These calculated values have been blurred a little, so none is exact

* monoclinic HfO2, migration of the F interstitial, singly negative: approximate DFT (r2SCAN) migration energy for two-dimensional diffusion in the (1 0 0) plane 1.11 eV
* Cu2O (space group Pn-3m), interstitial H next to interstitial H: approximate hybrid DFT (HSE06) pair binding energy (H_i^0 + H_i^0 -> (H_i-H_i)^0, isolated defects minus complex) 0.94 eV